Estimated by a model fitted to DFT

The +1 state of interstitially diffusing P in SrTiO3 (tetragonal) was studied in ML-estimated r2SCAN, where its migration barrier equals 1.12 eV.
Beryllium migration by the vacancy mechanism in NiSi2 (Fm-3m) (fluorite-type, on Ni's site, paired with a vacancy of Ni) was studied in ML-estimated r2SCAN, where its migration barrier equals 3.02 eV.
Within estimated r2SCAN, mobile interstitial Ru, q = +1 in 4H-SiC is found to have a diffusion barrier of 2.17 eV.
S migration by the vacancy mechanism in ZrSiO4 (I41/amd) (zircon-type, on O's site, paired with a vacancy of O, charge -2) was studied in ML-estimated HSE06, where its energy barrier for diffusion (excluding formation) equals 4.4 eV.
Within surrogate r2SCAN, interstitially diffusing Hf carrying total charge +4 in silicon is found to have a long-range migration barrier of 1.65 eV.
Within surrogate HSE06, Ge atom at an interstitial site carrying total charge -2 in GaP (F-43m) (zinc-blende) is found to have a migration barrier of 1.21 eV.
Within estimated r2SCAN, Te_P–V_P pair in charge state 0 in InP (zinc-blende) is found to have a migration barrier of 2.51 eV.
Within ML-predicted r2SCAN, Si interstitial carrying total charge 0 in HfZrO4 (ordered ferroelectric) is found to have a migration barrier of 1.28 eV.
Mn_Si bound to a nearest-neighbour Si vacancy in C54 TiSi2 was studied in ML-predicted r2SCAN, where its long-range migration barrier equals 1.3 eV.
The Bi interstitial in the +1 charge state in rutile TiO2 was studied in ML-estimated r2SCAN, where its diffusion barrier equals 1.33 eV.
Te_O + V_O complex in charge state +2 in Al2O3 (C2/m) (θ-phase) was studied in ML-HSE06, where its hopping barrier for long-range diffusion equals 3.05 eV.
Sn_Zn–V_Zn pair with charge -2 in zinc-blende ZnTe was studied in ML-predicted r2SCAN, where its kinetic barrier to long-range diffusion equals 1.47 eV.
Within ML-r2SCAN, Cl on the Ta site paired with a Ta vacancy in TaC (Fm-3m) (rock-salt) is found to have a diffusion barrier of 4.65 eV.
Within ML-estimated HSE06, interstitial platinum diffusion in BAs (F-43m) (zinc-blende, charge +1) is found to have a long-range migration barrier of 1.3 eV.
B(N) diffusing via V(N) in ZrN (rock-salt) was studied in ML-predicted r2SCAN, where its migration barrier equals 4.16 eV.
The interstitial Ta atom [+2] in La2O3 (hexagonal) was studied in ML-r2SCAN, where its migration barrier equals 1.72 eV.
Interstitially diffusing Pt, q = +2 in WSe2 (P63/mmc) (bulk 2H) was studied in ML-estimated r2SCAN, where its energy barrier for diffusion (excluding formation) equals 1.24 eV.
Within ML-r2SCAN, Ru_int in the +1 charge state in HfO2 (monoclinic) is found to have a migration barrier of 3.1 eV.
Within ML-r2SCAN, the Au_N-V_N pair in TaN (P-6m2) (WC-type) is found to have a rate-limiting migration barrier of 4.9 eV.
Ge migration by the vacancy mechanism in ZnS (F-43m) (zinc-blende, on Zn's site, paired with a vacancy of Zn, charge -2) was studied in ML-estimated HSE06, where its energy barrier for diffusion (excluding formation) equals 1.68 eV.
Nb substituting Ga and migrating via a Ga vacancy in the -1 charge state in GaAs (zinc-blende) was studied in ML-estimated r2SCAN, where its migration energy equals 2.11 eV.
Within ML-estimated r2SCAN, interstitially diffusing Pt in charge state +1 in fluorite CaF2 is found to have a migration barrier of 1.73 eV.
Vacancy-assisted Te on O sites (with V_O) carrying total charge 0 in MgO (rock-salt) was studied in estimated r2SCAN, where its migration enthalpy equals 4.92 eV.
Within estimated HSE06, vacancy-mediated Cl diffusion in GaN (P63mc) (wurtzite, on N's site, paired with a vacancy of N, charge +3) is found to have a kinetic barrier to long-range diffusion of 4.01 eV.
Within surrogate r2SCAN, mobile interstitial S [0] in LiTaO3 (R3c) (rhombohedral) is found to have a long-range migration barrier of 0.72 eV.
Ar interstitial, q = -2 in Y2O3 (bixbyite) was studied in surrogate r2SCAN, where its energy barrier for diffusion (excluding formation) equals 1.62 eV.
The Ru interstitial, q = +1 in GaSb (zinc-blende) was studied in ML-estimated HSE06, where its migration barrier equals 0.83 eV.
Substitutional Sc on the Be sublattice diffusing with a Be vacancy carrying total charge -1 in BeO (wurtzite) was studied in ML-estimated HSE06, where its energy barrier for diffusion (excluding formation) equals 2.77 eV.
Within ML-estimated r2SCAN, Hf_Pt + V_Pt complex in fcc Pt is found to have a migration barrier of 1.46 eV.
Within ML-estimated HSE06, S_i^+1 in Si3N4 (P63/m) (β-phase) is found to have a diffusion barrier of 0.7 eV.
The -1 state of Co atom at an interstitial site in CdTe (F-43m) (zinc-blende) was studied in ML-HSE06, where its long-range migration barrier equals 0.61 eV.
Within estimated r2SCAN, H on interstitial sites [-1] in InGaZnO4 (ordered crystalline) is found to have an energy barrier for diffusion (excluding formation) of 0.78 eV.